Surrogate-model predictions

4H-SiC, Ru on the C sublattice adjacent to the Cu_i defect
functional: ML-HSE06
remark: shallow levels aren't counted
+5/+3 ionization level above the VBM: 0.27 eV

cubic diamond (C), 1NN complex of the Li_i defect with a single S atom replacing C
functional: ML-HSE06
binding energy (positive if they attract) (S_C(0) + Li_i(+1) → S_C–Li_i(+1)): 1.78 eV

rutile GeO2 [P42/mnm], Sn substituting for Ge next to a missing Ge atom
functional: ML-estimated HSE06
remark: shallow levels aren't counted
distance of the -2/-3 level below the conduction band: 1.92 eV

sapphire (Al2O3), nearest-neighbour pair of the O interstitial and O on the Al sublattice
functional: ML-HSE06
remark: shallow levels aren't counted
E_C − ε(-5/-6): 0.55 eV

2H-MoS2, Y_Mo substitutional defect adjacent to an extra O atom between lattice sites
functional: ML-predicted HSE06
energy released by the reaction Y_Mo(-1) + O_i(0) + h⁺ → Y_Mo–O_i(0): 0.47 eV

CaF2 [Fm-3m], O_F-W_Ca complex
functional: surrogate HSE06
fixed-charge binding energy (q = +3): -0.65 eV

diamond-cubic Ge [Fd-3m], B_Ge-Sb_Ge complex
functional: ML-HSE06
binding energy (positive if they attract) (between neutral defects): 1.09 eV

TiC, diffusing F interstitials, rock-salt
functional: ML-r2SCAN
migration energy: 3 eV

HfSiO4 [I41/amd], P on the Si site beside Be on the Si site
functional: ML-HSE06
remark: shallow levels aren't counted
ε(+1/0) − E_V: 1.19 eV

ZrO2 [P42/nmc], +3 state of mobile interstitial Mo, tetragonal
functional: ML-HSE06
rate-limiting migration barrier: 2.59 eV

wurtzite GaN, P in place of one N atom paired with an extra, interstitial K atom
functional: ML-predicted HSE06
binding energy (positive if they attract) (P_N(0) + K_i(+1) → P_N–K_i(+1)): 0.18 eV

h-BN [P63/mmc], interstitial H as a nearest neighbour of substitutional Mo on the B site
functional: ML-predicted HSE06
remark: shallow levels aren't counted
transition level for 0/-1 relative to the VBM: 4.82 eV

monoclinic HfO2, manganese replacing a hafnium atom paired with a Si_Hf substitution
functional: surrogate HSE06
binding energy for Mn_Hf(-2) + Si_Hf(0) → Mn_Hf–Si_Hf(-2): 0.53 eV

crystalline InGaZnO4, with Ga and Zn ordered in rows, one Mn atom in place of a host Zn atom next to the Be_In substitutional defect
functional: ML-HSE06
remark: shallow levels aren't counted
+1/0 level relative to the VBM: 0.82 eV

α-quartz SiO2, nearest-neighbour configuration of Hf on the Si sublattice and one N atom in an interstitial position
functional: surrogate HSE06
pair binding energy (Hf_Si(0) + N_i(+2) → Hf_Si–N_i(+2)): 0.53 eV

ZnSe [F-43m], migration of interstitial gallium, zinc-blende, charge +1
functional: ML-estimated HSE06
energy barrier for diffusion (excluding formation): 0.94 eV